Estimates for ideal, clean interfaces

ML-r2SCAN+rVV10 predicts that the orthorhombic BaAg2(011)/hexagonal Lu(10-10) interface has a work of separation of 1.6 J/m². ML-r2SCAN+rVV10 gives the cubic Nb3Au(110)/tetragonal HfO2(100) interface (remark: this method failed a lab check: work of separation) a work of separation of 2.7 J/m². ML-r2SCAN+rVV10 predicts that the cubic ZnAl2O4(110)/tetragonal ZnSnP2(110) interface has a work of separation of 1.1 J/m². ML-r2SCAN+rVV10 predicts that the monoclinic CuAl(001)/rhombohedral CuAlO2(01-12) interface (remark: this method failed a lab check: work of separation) has a work of separation of 1.4 J/m². ML-r2SCAN+rVV10 gives I4/mmm VNi3(101) on P63/mmc BaAgSb(11-20) (remark: this method failed a lab check: work of separation) a work of separation of 2.5 J/m². ML-r2SCAN+rVV10 gives the cubic YPt2(110)/rhombohedral SrCN2(01-12) interface (remark: this method failed a lab check: work of separation) a work of separation of 1.2 J/m². ML-r2SCAN+rVV10 predicts that the orthorhombic W2C(010)/orthorhombic YAlO3(110) interface (remark: this method failed a lab check: work of separation) has a work of separation of 2.6 J/m². ML-r2SCAN+rVV10 gives the monoclinic La2SiO5(100)/cubic BN(110) interface a work of separation of 1.2 J/m². ML-r2SCAN+rVV10 predicts that the trigonal CaMg2Sb2(0001)/tetragonal TlInSe2(100) interface has a work of separation of 0.4 J/m². ML-r2SCAN+rVV10 gives the orthorhombic YAlO3(001)/cubic InAs(110) interface a work of separation of 0.9 J/m². ML-r2SCAN+rVV10 predicts that Fd-3m YNi2(110) on P21/m TaSe3(10-2) has a work of separation of 2.2 J/m². ML-r2SCAN+rVV10 gives P63/mmc Hf(0001) on P6322 SrTa4O11(10-12) (remark: this method failed a lab check: work of separation) a work of separation of 2.8 J/m². ML-r2SCAN+rVV10 gives the cubic TiNiSn(110)/tetragonal GeO2(110) interface a work of separation of 1.7 J/m². ML-r2SCAN+rVV10 gives the cubic HgPo(110)/orthorhombic CaBr2(110) interface (remark: this method failed a lab check: work of separation) a work of separation of 0.4 J/m². ML-r2SCAN+rVV10 predicts that the cubic TiN(100)/trigonal Li2CeN2(0001) interface (remark: this method failed a lab check: work of separation) has a work of separation of 1.3 J/m². ML-r2SCAN+rVV10 predicts that Pnnm NiSb2(101) on Ibam V6Si5(110) has a work of separation of 2.1 J/m². ML-r2SCAN+rVV10 predicts that the orthorhombic Ag2SO4(011)/cubic YPtSb(110) interface has a work of separation of 1.6 J/m². ML-r2SCAN+rVV10 predicts that the orthorhombic Co2Si(001)/cubic HfIr3(111) interface has a work of separation of 4.7 J/m². ML-r2SCAN+rVV10 predicts that the orthorhombic TiGe2(111)/orthorhombic BaH2(100) interface (remark: this method failed a lab check: work of separation) has a work of separation of 1 J/m². ML-r2SCAN+rVV10 predicts that the hexagonal ZnS(0001)A/cubic CeO2(111) interface has a work of separation of 0.8 J/m². ML-r2SCAN+rVV10 predicts that Fd-3m Ag2MoO4(110) on Pn-3m SiC2N4(110) has a work of separation of 0.9 J/m². ML-r2SCAN+rVV10 predicts that the hexagonal CuS(0001)/hexagonal Ru(0001) interface has a work of separation of 2.5 J/m². ML-r2SCAN+rVV10 gives Ag(001) deposited on CoSi(110) (remark: this method has passed no lab check, and failed one on pairs that react) a work of separation of 2.1 J/m². ML-r2SCAN+rVV10 predicts that Fm-3m Pb(111) on Fm-3m KCl(110) (remark: this method failed a lab check: work of separation) has a work of separation of 0.3 J/m².